Estimated by a model fitted to DFT

Task: estimate the surrogate r2SCAN+rVV10 result for a film of hexagonal LaBr3(10-10) on corundum-type Mg4Nb2O9(0001).
Answer: work of separation 0.38 J/m²